Compound, Symmetry, Method, Resistivity at 300 K [μΩ cm]
SmRh6Si4, P-6m2, ML-DFT-r2SCAN, 25.7
Hf3GaCo12P9, Cm, ML-DFT-r2SCAN, 101
TiS5, Cmcm, ML-PBEsol + SOC, 51
Ti2TaGe6, C222, ML-DFT-r2SCAN, 19.6
PmMg2Al4Ge4, R3m, ML-DFT-r2SCAN, 24.9
Co5Ga3, Cmmm, ML-DFT-r2SCAN, 12.4
Sc4SbPd3, I4/mmm, ML-DFT-r2SCAN, 37.6
Ni2MnAs, P4/mmm, ML-DFT-PBEsol, 30.0
IrPd, Cmcm, ML-DFT-PBEsol, 15.9
PtCu, P4/nmm, ML-DFT-PBEsol, 4.10
ThZnCoCuSb, F-43m, ML-DFT-r2SCAN, 49
Ba2AuGeY2, Fmmm, ML-DFT-PBEsol, 125
YHf5N6, C2/m, ML-DFT-r2SCAN, 17.3
La2Ag3Cu, Cm, ML-DFT-r2SCAN, 50
Y3Ga2Ru3Au, P4/nmm, ML-DFT-r2SCAN, 42.3
Ba3Ni12Sn3Ge13, P21/m, ML-DFT-PBEsol, 45.8